ML estimates for real and hypothetical materials

Q: What does ML-r2SCAN give for ordered Ba0.5Sr1.5In (space group P4mm)?
A: The R at λ = 550 nm is 55.4 %.

Task: estimate the ML-HSE06 result for the (20-1) surface plane of Li5YS4 (space group C2/m) (from the bulk band edges).
Answer: conduction band minimum below the vacuum level 2.17 eV